Crystal, Space group, Theory, Remark, Result
FePdSbO6(210), P4_2nm, an ML model of the study of adsorption in HSE06 (starting from r2SCAN's structures), -, energy of hydrogen adsorption with the Heyd–Scuseria–Ernzerhof (HSE06) functional -2.6 eV
BaNi2P2(114), I4/mmm, ML-r²SCAN, -, work function 3.1 eV
Pd3PtZn3, R-3, ML-r²SCAN, -, estimated energy band gap 0.0 eV
YGa2(0001) on top of MnF2(100), -, ML-r2SCAN+rVV10 with HSE06 band edges, this method failed a lab check, Schottky barrier height for electrons 1.6 eV
CaAuGa2, Cmcm, ML-r²SCAN, -, plasma frequency 4.8 eV
C12H28N6NiS2, P-1, ML-r2SCANh, -, ε(0) 3.9
amorphous SiO2/HfO2 with an oxide layer of 50% Mo and 50% Pm, -, ML-r²SCAN, a learned potential made the glass; this method failed a lab check; the HfO2 is largely crystalline, ΔV_th -0.35 V
TeS2O8, Cm, ML-r2SCAN+U and HSE06, -, ε(0) 14